Estimates, from a fitted model

# ML-estimated room-temperature thermal conductivity [W m⁻¹ K⁻¹]; ML-estimated highest optical mode frequency [THz]; ML-estimated average atomic volume [Å³]
TmCoSb is 2.38, 6.93, 19.7
Ag1 Ge1 In1 S4 is 0.91, 11.9, 23
Ga2 O5 Si1 is 6.5, 32.6, 11.0
As2 Ce1 O8 Sr1 is 2.92, 27.6, 14.2
Ag3SbSe4 is 0.435, 6.92, 26
RbAsS2 is 1.19, 11.9, 29
orthorhombic Ga1 Lu3 O6 [#36] is 4.40, 21.0, 12.8
neodymium monosilicate is 2.76, 28.6, 14.0
Ag3 S4 Sb1 is 0.487, 10.8, 24
Ga0.1946Al0.7784Te is 3.48, 12.4, 30
F1 Te1 is 2.11, 10.7, 22
Ga2CuSe3I is 1.79, 7.61, 26
Ge1 Nb4 Se4 is 1.79, 9.08, 20
KCe5O2Cl10 is 0.92, 12.3, 25
Ge2 Ir1 is 18.0, 6.84, 16.7
Ba0.7Sr0.3SnO3 is 3.80, 22.1, 13.7
Sc0.4Yb1.6Si2O7 is 3.90, 31.4, 12.3
B3 Ba4 Gd1 O10 is 1.52, 37.5, 15.2
Al2 O9 Tb2 Yb2 is 3.99, 23.5, 12.4
Mo0.9Nb0.1Se2 is 16.2, 10.7, 20
As1 Cd1 N1 Sn1 is 4.81, 16.7, 21
Ag0.92H0.08IO4 is 1.63, 28.8, 14.2
Nb0.15V0.85S2 is 3.89, 12.8, 17.9
SbI5 [P21/c] is 0.486, 5.70, 44